README: all listed values are machine-learned estimates of what the stated method would give and should not be cited as calculations or measurements. Some random noise has been added.

System: the W(110)/α-cristobalite-type SiO2(111) junction incorporating 5.7e14 atoms/cm² of Cr (remark: not checked against measurements); functional: surrogate r2SCAN; relaxed work of separation (impurity left on the energetically preferred surface): about 1.4 J/m2.
According to surrogate HSE06, the binding energy (cost of moving the two defects far apart, all species neutral) for monoclinic ZrO2 in which the O monovacancy has captured O at an interstitial site equals 7.6 eV.
We consider a single Bi atom replacing As and Bi occupying one As site on neighbouring sites in zinc-blende GaAs, for which the surrogate HSE06 neutral-pair binding energy (positive when the pair is more stable than its separate neutral parts) is 0.1 eV.
For the defect-pair binding energy (all species neutral, positive for attraction) for one Mg atom in place of a host Si atom with Cu on the Ge sublattice as its nearest neighbour in SiGe, ordered as zinc blende (the real alloy is random), the surrogate HSE06 value is 1.45 eV.
In surrogate HSE06, the binding energy (neutral pair relative to its separate neutral parts, positive if bound) associated with a pair of adjacent defects in bixbyite In2O3 comprising Ni at an interstitial site and the Ni-on-In substitution is 1.2 eV.
Note that the surrogate r2SCAN segregation energy (negative when the best interface site is more stable than a site inside the semiconductor) for one W atom in an interstitial position at the boundary between Si(001) and a film of amorphous Ho2Si2O7 (remark: an idealized interface; a learned potential made the glass) is 0.5 eV.
The table lists the surrogate HSE06 binding energy for interstitial Zn and a single Hf atom replacing Ge on neighbouring sites in Ge (Fd-3m) (remark: all defects neutral) as about 1.0 eV.
Modelling a monovacancy with one In and one Al substituted in its first shell in germanium with surrogate HSE06, one finds that the total binding energy (fully separated minus clustered, neutral charge states throughout) is 1.7 eV.
Going by surrogate r2SCAN+rVV10, the relaxed work of separation (impurity left on the energetically preferred surface) for an interface holding 9.7 atoms/nm² of C between Fe(110) and rutile-type ZnF2(110) (remark: this method failed a lab check: a work of adhesion's change between two substrates) should be 1.2 J/m².
The entry for the Cl interstitial at the boundary between Si(001) and a film of Y (remark: an idealized interface) records the surrogate r2SCAN energy of segregation (dopant at the optimal interface site minus dopant in the semiconductor) as about -5.8 eV.
The surrogate r2SCAN data give the interfacial work of separation for Cu(111)/baddeleyite-type HfO2(-111) with 4.6 atoms of O per square nanometre between film and substrate (remark: not checked against measurements) as 1.3 J/m2.
If you need the impurity-modified work of separation for a film of Sb(0001) on Ta-ended ε-Fe2N-type Ta2N(0001) with 13.8 B atoms per square nanometre at the interface (remark: this method has passed no lab check, and failed one on pairs that react), surrogate r2SCAN+rVV10 gives about 1.2 J/m2.
The predicted interfacial work of separation for the interface between Ru(0001) and MoO2(010) (tugarinovite structure) containing H at a coverage of 0.15 ML (remark: not checked against measurements), using surrogate r2SCAN, is 1.09 J/m².
For the Cd_Si substitutional defect paired with Ag substituting for Si at nearest-neighbour distance in zircon, ZrSiO4, the pairing energy (isolated neutral defects minus neutral pair, positive if bound) at the surrogate HSE06 level of theory is about 0.42 eV.
With the surrogate r2SCAN functional, the segregation energy per atom (most stable interface position minus a position inside the semiconductor) for a single vanadium interstitial sitting between the Y5Sn3 (relaxed from COD 1527516) film and the Si(001) surface (remark: an idealized interface) works out to -1.82 eV.
For the neutral-state binding energy of a complex of the Ga monovacancy and the Ru_Ga substitutional defect at nearest-neighbour separation in zinc-blende GaAs, surrogate HSE06 yields 0.3 eV.
The segregation energy (minimum dopant energy over interface sites minus its energy within the semiconductor) obtained with surrogate r2SCAN for Cr at an interstitial site at the interface of BeAu on Si(111) (remark: an idealized interface) is -1.9 eV.
The relaxed separation energy per unit area obtained with surrogate r2SCAN+rVV10 for Mo(110) bonded to rock salt-type KCl(001) with a sheet density of 9.8e14 C atoms per cm² in between (remark: this method failed a lab check: a work of adhesion's change between two substrates) is 0.46 J/m².
